Compound; Symmetry; Case; Method; Change of the net moment by a vacancy [μB]
RuTa2Te; R-3m; neutral vacant Te site; ML-r²SCAN+rVV10; -0.001